Estimated by a model fitted to DFT

GeO2 (P3121), B migration by the interstitial mechanism, α-quartz, charge +3 by surrogate DFT (r2SCAN) → migration barrier 0.91 eV
polar orthorhombic hafnium dioxide, diffusion of the Fe_Hf-V_Hf complex, neutral charge state by estimated DFT (r2SCAN) → migration barrier 2.78 eV
indium(III) phosphide, S_i migration, 2- charge state by ML-predicted hybrid DFT (HSE06) → migration barrier 1.14 eV
ZrN (Fm-3m), Zn migration by the vacancy mechanism, rock-salt, on Zr's site, paired with a vacancy of Zr by ML-predicted DFT (r2SCAN) → migration barrier 3.4 eV